Machine-learning estimates, not calculations

Crystal	Theory	Remark	Ideal work of separation [J m-2]
orthorhombic Ta$_5$B$_6$(010) on top of trigonal CaCd$_2$Sb$_2$(10$\bar{1}$1)	surrogate r2SCAN+rVV10	this method failed a lab check: work of separation	1.43
hexagonal Nb$_2$AlC(10$\bar{1}$0) on top of monoclinic NbAs$_2$(001)	surrogate r2SCAN+rVV10	-	2.32
orthorhombic Bi$_2$SiO$_5$(100) on top of cubic HgF$_2$(100)	surrogate r2SCAN+rVV10	-	2.21
rhombohedral Ti$_5$Al$_2$C$_3$(0001) on top of hexagonal ZrTe(10$\bar{1}$0)	surrogate r2SCAN+rVV10	-	2.6
cubic GaP(111)B on top of trigonal Nd$_2$O$_3$(01$\bar{1}$1)	surrogate r2SCAN+rVV10	-	1.17
cubic CdS(110) on top of tetragonal LaOCl(001)	surrogate r2SCAN+rVV10	-	0.42
Im-3m Ta(110) on P42/mnm Bi2MgO6(100)	surrogate r2SCAN+rVV10	this method failed a lab check: work of separation	6.33
P-6m2 MoC(10-10) on I41/amd ScVO4(110)	surrogate r2SCAN+rVV10	this method failed a lab check: work of separation	0.74
cubic Pt(100) on top of hexagonal FeSn(0001)	surrogate r2SCAN+rVV10	-	4.7
Al$_3$Sc(111) bonded to Y$_2$Si$_2$O$_7$(111) (thortveitite type)	surrogate r2SCAN+rVV10	this method failed a lab check: a work of adhesion's change between two substrates	0.98
orthorhombic FeB(110) on top of cubic Pd(110)	surrogate r2SCAN+rVV10	-	3.85
cubic YRh$_2$(111) on top of cubic Sc$_3$InN(110)	surrogate r2SCAN+rVV10	-	3.36